A fitted model's guesses for real and hypothetical materials

We ran an ML model of a learned potential on amorphous Si94Al6 oxide and found that its density is 2.19 g/cm³. When the Co(0001)–Ta₂O₅(100) interface is calculated with ML-r²SCAN+rVV10 with HSE06 band edges, the electron barrier is 0.98 eV. We ran ML-DFT-r2SCAN on a film of YRh on HfO₂ (remark: a learned potential made the glass) and found that its unrelaxed work of separation is 3.15 J/m². When Hf₃MoCo₂ (P4/mmm, No. 123) is calculated with ML-DFT-r2SCAN, the energy of formation is -0.24 eV/atom. We ran ML-DFT-r2SCAN on Se in Ni at 750 K and found that its free energy of segregation to grain boundaries is -0.89 eV. When LaFe₃Pt₂ (P6/mmm, No. 191) is calculated with ML-DFT-r2SCAN, the energy of formation is -0.42 eV/atom. We ran ML-r²SCAN+rVV10 on ScSiO₂ (R3̄m, No. 166) and found that its bulk modulus is 148 GPa. We ran ML-HSE06+SOC on the SiGe (25% Ge)/SiGe (50% Ge) heterojunction grown on Si₀.₉₆Ge₀.₀₄(110) (remark: this method failed a lab check) and found that its electron barrier from the first layer into the second is 0.06 eV. When MgMnAl₄Se₈ (C2, No. 5) (T/K = 300) is calculated with ML-DFT-r2SCAN, the isotopically pure lattice thermal conductivity is 6.7 W/(m K). When CaPt₂ZnSi (P4/nmm, No. 129) is calculated with ML-DFT-r2SCAN, the estimated band gap is 0.00 eV. When amorphous Nd0.6Si0.4O1.24N0.31 on GaN is calculated with ML-r²SCAN with hybrid band edges (remark: a learned potential made the glass; this method failed a lab check; 4f levels left out), the electron barrier is 1.95 eV. When Rb₂GeTeSeS (C2/m, No. 12) is calculated with ML-r²SCAN+rVV10, the estimated band gap is 1.67 eV.